# Machine-learning estimates for materials that may not exist (not calculations)

compound, space group, system, functional, formation energy [eV]
Sn₈BeLa₁₆Ca₇O₄₈, P1, "neutral oxygen vacancy, oxygen-rich environment", ML-DFT-r2SCAN, 4.38